{"compound": "crystalline PtAu electrode on a-HfO2", "method": "ML-r²SCAN", "remark": "a learned potential made the glass", "unrelaxed work of separation [J/m²]": 1.0}
{"compound": "Ru3Ni on amorphous HfO2 with 4.5 O/nm² between them", "method": "ML-r²SCAN", "remark": "a learned potential made the glass; this method failed a lab check", "effective work function [eV]": 5.0}